According to ML-r²SCAN, La<sub>9</sub>Si<sub>6</sub>NiPd<sub>3</sub>Ru<sub>2</sub> (Fmmm, #69) has a formation energy per atom of -0.80 eV per atom.
According to ML-HSE06 + SOC, the interface of GaAs<sub>1−x</sub>Sb<sub>x</sub> (x = 0.3125) with Zn<sub>0.375</sub>Cd<sub>0.625</sub>S<sub>0.4375</sub>Se<sub>0.5625</sub> on a (110) In<sub>0.25</sub>Al<sub>0.75</sub>As substrate (remark: this method failed a lab check) has a VBO (GaAs<sub>0.6875</sub>Sb<sub>0.3125</sub> − Zn<sub>0.375</sub>Cd<sub>0.625</sub>S<sub>0.4375</sub>Se<sub>0.5625</sub>) of 1.40 eV.
At the ML-r²SCAN level, a (1 0 0)-oriented surface of Sc<sub>2</sub>AlGe<sub>2</sub> (P4/mbm, #127) shows a WF of 4.17 eV.
At the ML-r²SCAN level, RbAc<sub>3</sub>F<sub>10</sub> (Fm-3m, #225) shows an incompressibility of 71 GPa.
At the ML-r²SCAN level, Sc2RhTiSi (C2/m) shows a formation energy per atom of -0.75 eV per atom.
At the ML-r²SCAN level, a (1 0 0)-oriented surface of Ru<sub>3</sub>Ga (C2, #5) shows a γ<sub>surf</sub> of 2.27 J m-2.
According to ML-r²SCAN, ZrIr3 on 6H-SiC(000-1) has a specific interface energy γ<sub>i</sub> of 1.25 J m-2.
At the ML-r²SCAN level, Ba<sub>4</sub>RhPd<sub>3</sub> (Pmm2, #25) shows a formation energy per atom of -0.45 eV per atom.
At the ML-r2SCAN+rVV10 level, C<sub>4</sub>H<sub>16</sub>Sc<sub>2</sub>N<sub>2</sub>Au<sub>2</sub>Se<sub>7</sub> (C2/c, #15) shows an electron band mass of 1.23 m_e.
According to ML-r²SCAN, BaY4In5 (P4/mmm) has a shear modulus of 21.2 GPa.
At the ML-evGW0 level, AgAlTe<sub>2</sub> (I-42d, #122) shows a predicted bandgap energy of 2.47 eV.
At the ML-r2SCAN with HSE06 band edges level, indium replacing tungsten in BaW<sub>2</sub>TeO<sub>9</sub> (P2<sub>1</sub>, #4) (in the growth environment that most promotes this defect) (remark: further charges may be stable) shows a formation energy for E<sub>F</sub> in the middle of the band gap of 2.75 eV.
According to ML-r2SCAN with HSE06 band edges, a TaSn<sub>2</sub>/β-Ga<sub>2</sub>O<sub>3</sub>(100) stack (remark: this method failed a lab check) has a φ<sub>Bn</sub> of 0.71 eV.
According to ML-r²SCAN, non-crystalline GeSiTe (atomic ratio Ge:Si:Te = 26:32:42) (remark: a learned potential made the glass) has an ε(0) of 17.3.
According to ML-r²SCAN, SrCaYTaO<sub>6</sub> (C2/m, #12) has an optical dielectric constant of 4.00.
According to ML-r2SCAN with HSE06 band edges, a potassium-on-magnesium antisite defect in K<sub>2</sub>MgBeP<sub>2</sub> (Ibam, #72) (remark: further charges may be stable) has an acceptor ionization energy (0/-) of 0.50 eV.